Throughout this document, values are a machine-learned model's estimates of what the named functional would produce, not calculations or measurements. Some random noise has been added.

Estimated full dissociation energy (cost of separating the cluster into a vacancy and individual dopants, all neutral) for a single Si2BiV defect in α-Ge (ML-HSE): 2.11 eV.
In ML-HSE, the trap binding energy (last interstitial only, all species neutral, positive if trapped) associated with a dopant-vacancy complex of composition Sb2V in silicon (Si) after capturing Au at an interstitial site is about 4.09 eV.
Entry for substitutional Be on the Ge site adjacent to substitutional Na on the Ge site in zinc-blende SiGe (ordered alloy): ML-HSE E_bind for neutral defects (positive means attraction) = 1.0 eV.
ML-HSE | diamond cubic silicon containing the S interstitial attached to a complex of one vacancy and four Te on adjoining lattice sites | attachment energy (one extra neutral interstitial joining a neutral cluster, positive if bound) | 0.0 eV
For the H–W complex (H_Si–W_Si) in Si, the association energy (neutral pair from neutral constituents, positive if bound) at the ML-HSE level of theory is 2.6 eV.
Going by ML-HSE, the Eb (positive means attraction) for neutral pair from neutral constituents for the Hf–N complex (Hf(Si)–Nᵢ) in diamond cubic Si (#227) should be about 2.03 eV.
According to ML-HSE, the interstitial trapping energy for Co at an interstitial site added to a cluster of two Ga substituted next to a vacancy in diamond-cubic Ge (Fd-3m) (remark: all defects neutral) equals 3.3 eV.
For reference, the ML-HSE pairing energy for neutral pair from neutral constituents (positive = bound) for interstitial Mn next to interstitial Mn in diamond cubic Si (Fd-3m) is 1.3 eV.
Turning to interstitial C added to a complex of one vacancy and two Ga on adjoining lattice sites in Si, the ML-HSE neutral-interstitial binding energy amounts to 5.35 eV.
ML-HSE puts the complex binding energy (neutral defects, energy cost of separating the pair) for hafnium in an interstitial position adjacent to substitutional sulfur (Hf(i)–S(Ge)) in germanium (Ge) at 1.9 eV.
Checked the ML-HSE binding energy of the complex (neutral defects, positive means attraction) for interstitial Ni next to interstitial Ta in diamond-cubic Ge (Fd-3m) and got about 1.3 eV.
Entry for Al(Ge)–Be(Ge) in Ge: ML-HSE binding energy of the complex (positive if bound) for neutral defects = -0.1 eV.
The ML-HSE result for the E_b (neutral pair from neutral constituents, positive if bound) of a fluorine–tin defect pair (F_{Ge}–Sn_{Ge}) in Ge (germanium) is 0.9 eV.
Checked the ML-HSE binding energy (positive if they attract) (between neutral defects) for the Be(Si)-Mn(i) associate in zinc-blende Si0.5Ge0.5 (ordered alloy structure) and got 1.9 eV.
Estimated binding energy (positive if they attract) (between neutral defects) for the complex formed by a bromine-for-silicon substitution and a copper-for-germanium substitution (Br_Si–Cu_Ge) in zinc blende SiGe (ordered alloy) (ML-HSE): 2.5 eV.
For Pt on Si's site next to interstitial Ta in diamond cubic Si (Fd-3m), the E_bind (positive means attraction) for neutral pair from neutral constituents at the ML-HSE level of theory is 1.9 eV.
